Rough figures, taken from calculations and perturbed at random

crystal & space group & system & method & remark & result \\
\hline
polar orthorhombic HfO2 & - & La in place of one Hf atom paired with N substituting for O & approximate HSE06 & - & pair binding energy (La_Hf(-1) + N_O(+2) → La_Hf–N_O(+1)) 0.66 eV \\
α-Al2O3 & - & nearest-neighbor pair of a hydrogen atom at an interstitial site and a Zr_Al substitution & approximate HSE06 & - & charge-neutral pair binding energy 2.94 eV \\
bulk 2H-MoS2 & - & S vacancy paired with N on the S sublattice at nearest-neighbour distance & approximate HSE06 & - & energy lowering upon pairing, N_S(0) + v_S(0) → N_S–v_S(0) 1.62 eV \\
monoclinic ZrO2 & - & silicon replacing a zirconium atom paired with interstitial hydrogen & approximate HSE06 & - & complex binding energy for total charge +1 0.9 eV \\
fluorite CaF2 & - & Ca vacancy paired with interstitial F & approximate HSE06 & the host may rearrange around v_Ca–F_i(+1); the host may rearrange around v_Ca(+1); a lower state of v_Ca(+1) may be missing & reaction energy gain for v_Ca(+1) + F_i(0) → v_Ca–F_i(+1) 0.28 eV \\
cubic BN & - & complex of a C_B substitution and an O_N substitution & approximate HSE06 & - & binding energy of the neutral pair 3.25 eV \\
rutile SnO2 & - & Zn replacing a Sn atom paired with a H atom at an interstitial site & approximate HSE06 & - & binding energy (positive if they attract) (between neutral defects) 2.88 eV \\
cubic ZnS & - & vacant Zn site as a nearest neighbour of the Zn vacancy & approximate HSE06 & v_Zn–v_Zn can rearrange into a lower defect & binding energy (attraction positive) for v_Zn(-2) + v_Zn(-1) → v_Zn–v_Zn(-3) -0.19 eV \\
zinc-blende AlAs & - & Si_Al-V_As pair & approximate HSE06 & Si_Al–v_As can rearrange into a lower defect & complex binding energy for total charge 0 0.88 eV \\
α-quartz SiO2 & - & Al on Si's site next to F on O's site & approximate HSE06 & - & binding energy associated with Al_Si(-1) + F_O(-1) → Al_Si–F_O(-2) -0.64 eV \\
w-AlN & - & hafnium substituting for aluminum paired with sulfur in place of one nitrogen atom & approximate HSE06 & - & energy released by the reaction Hf_Al(0) + S_N(0) → Hf_Al–S_N(0) 1.29 eV \\
wurtzite GaN & - & vacant nitrogen site beside manganese substituting for gallium & approximate HSE06 & - & association energy for Mn_Ga(+1) + v_N(+1) → Mn_Ga–v_N(+2) 0.2 eV \\
HfZrO4 & Pc & first-neighbour pair formed by one Y atom in place of a host Zr atom and the H_i defect, an ordered alloy & approximate HSE06 & - & Fermi-level-dependent binding energy at mid-gap 0.21 eV \\
silicon & - & In_Si substitutional defect immediately neighbouring one C atom in place of a host Si atom & approximate HSE06 & - & E_B (neutral) 0.8 eV \\
cubic Sc2O3 & Ia-3 & Zr_Sc-Zr_Sc pair & approximate HSE06 & - & binding energy (attraction positive) for Zr_Sc(+1) + Zr_Sc(+1) → Zr_Sc–Zr_Sc(+2) -0.43 eV \\
diamond & - & Mg on C's site next to Si on C's site & approximate HSE06 & - & neutral binding energy 2.44 eV \\
4H-SiC & - & Cl on C's site next to interstitial H & approximate HSE06 & - & complex binding energy for total charge +1 2.12 eV \\
zircon-type HfSiO4 & - & Si on Hf's site next to interstitial H & approximate HSE06 & some electrons of Si_Hf–H_i(-3) may be the host's own & pair binding energy (Si_Hf(-2) + H_i(-1) → Si_Hf–H_i(-3)) -0.28 eV \\
β-Ga2O3 & - & complex of substitutional C on the O sublattice and an In atom occupying a Ga site & approximate HSE06 & - & binding energy of the complex formed via C_O(-2) + In_Ga(0) → C_O–In_Ga(-2) 0.35 eV \\
hexagonal La2O3 & - & nearest-neighbor pair of a missing O atom and N at an O site & approximate HSE06 & a level of N_O–v_O may be missing & binding energy evaluated at the conduction band's bottom -0.56 eV \\
ZrSiO4 & I41/amd & single P atom replacing Si next to a single P atom replacing Si & approximate HSE06 & - & binding energy of the +2 complex -0.26 eV \\
crystalline InGaZnO4, with Ga and Zn ordered in rows & - & complex of substitutional magnesium on the zinc sublattice and a missing gallium atom & approximate HSE06 & the host may rearrange around Mg_Zn–v_Ga(0); the host may rearrange around v_Ga(0); v_Ga can rearrange into a lower defect & binding energy with the Fermi level at mid-gap -0.43 eV \\
diamond-cubic Ge & - & Bi_Ge-P_Ge complex & approximate HSE06 & - & pair binding energy for a Fermi level at mid-gap 0.19 eV \\
tetragonal SnO & - & vacancy on the tin site beside indium on the tin site & approximate HSE06 & - & fixed-charge binding energy for In_Sn(-1) + v_Sn(-2) → In_Sn–v_Sn(-3) -0.65 eV \\